Estimated by a model fitted to DFT

cubic rubidium fluoride (100) on tetragonal thorium oxysulfide (001) by ML-estimated r2SCAN+rVV10 -> work of separation 0.3 J/m²
rhombohedral antimony (0001) on rhombohedral La$_2$GeI$_2$ (0001) by ML-estimated r2SCAN+rVV10 (remark: this method failed a lab check: work of separation) -> work of separation 0.2 J/m²
P63/mmc Zn(0001) on Im-3m W(110) by ML-estimated r2SCAN+rVV10 -> work of separation 3.1 J/m²
hexagonal cadmium (0001) on orthorhombic Ru$_2$Si (001) by ML-estimated r2SCAN+rVV10 -> work of separation 2.1 J/m²
Pm-3m LuMg(111) on Fm-3m DyH2(110) by ML-estimated r2SCAN+rVV10 -> work of separation 1.6 J/m²
rhombohedral titanium(III) oxide (0001) on rhombohedral zinc metagermanate (0001) by ML-estimated r2SCAN+rVV10 (remark: this method failed a lab check: work of separation) -> work of separation 2.8 J/m²
calcium molybdate (001) (scheelite type) covered by CuPd (110) by ML-estimated r2SCAN+rVV10 (remark: this method failed a lab check: a work of adhesion's change between two substrates) -> work of separation 0.7 J/m²
P21/c NdSe2(100) on I4/mmm KrF2(112) by ML-estimated r2SCAN+rVV10 -> work of separation 1.6 J/m²